ML estimates for materials that may not exist

[ML-HSE] amorphous Si33Ga17Te50 (remark: a learned potential made the glass): estimated band gap (tail states excluded) = 1.72 eV
[ML-r2SCAN+D3] non-crystalline Ga0.45Te0.55 (remark: a learned potential made the glass): formation energy E_f = -0.32 eV atom⁻¹
[ML-r²SCAN] Ru (No. 194), dilute Mn dopant: solution energy relative to the elemental solute = 0.14 eV
[ML-r²SCAN] Ca2GeS4 (No. 148), single Ca ↔ Ge site swap, charge: 0: total energy change on exchanging the positions of two nearby atoms = 3.23 eV
[ML-r²SCAN] Ga2GePt3 (No. 5): estimated bandgap = 0.00 eV
[ML-r2SCAN+rVV10] Ca4As2O(001) (I4/mmm) grown on MgO(100) (Fm-3m) (remark: this method failed a lab check): interfacial work of separation = 0.56 J/m2
[ML-r²SCAN] ScAu2Al4 (No. 62): bulk modulus B_0 = 114 GPa
[ML-r2SCAN+rVV10] CrHfTiO7 (No. 148): electron effective mass = 2.8 mₑ
[ML-r²SCAN] NiMg4O5 (No. 139), neutral O vacancy defect (Vac_O), at the O-rich extreme: E_f = 6.04 eV
[ML-r2SCAN+rVV10] In6Ni2GeTe5Se4 (No. 186): electron effective mass = 0.53 mₑ
[ML-r2SCAN with HSE06 band edges] V3Si in contact with AlN(0001) (remark: this method failed a lab check): n-type Schottky barrier = 2.22 eV
[ML-r²SCAN] CaMnBeP2 (No. 164): static k value = 15.2
[ML-r2SCAN+rVV10 with HSE06 band edges] Cr(110) coating on BeO(10−10): n-type Schottky barrier = 4.99 eV
[ML-r²SCAN] crystalline HfMoC2 on amorphous HfO2 with 2 O/nm² between them (remark: a learned potential made the glass): work per unit area to separate the interface without relaxation = 3.74 J/m2
[ML-r2SCAN+rVV10] non-crystalline Si0.79Ca0.09Al0.07P0.05O1.9 (remark: a learned potential made the glass): mass density ρ_m = 2.34 g cm⁻³
[ML-r²SCAN] Ca2RhSi (Cmcm): enthalpy of formation = -0.65 eV atom⁻¹